Estimates, from a fitted model

Each compound, then its ML-estimated polycrystalline Young's modulus [GPa]
Hf0.43Ta0.57Al2 is 230
YbNiGe is 110
CeCo2Sn2 is 130
Zr3AlCN is 270
In5Cu6 (space group C2/c) is 100
Tl0.97Pt0.03 is 18
Nb2Mg1.32Hg2.68O9 is 130
Mg0.03Sc0.97Co2Sn is 170